Estimates, from a fitted model

ML-estimated highest phonon frequency ω_max [cm⁻¹]:
nickel(IV) oxide (NiO2) = 650
Cs2 Mn1 N6 Na1 Zr6 (Fm-3m) = 620
Ge2Sb (I4/mmm) = 180
ordered NiSe0.5S1.5 (P21/c) = 450
Li3Y4Re3O18 = 910
Rb2SnF6 = 560
Sr3B0.4C0.6N3 = 2000
Nb0.8949Hf0.0571B2 = 820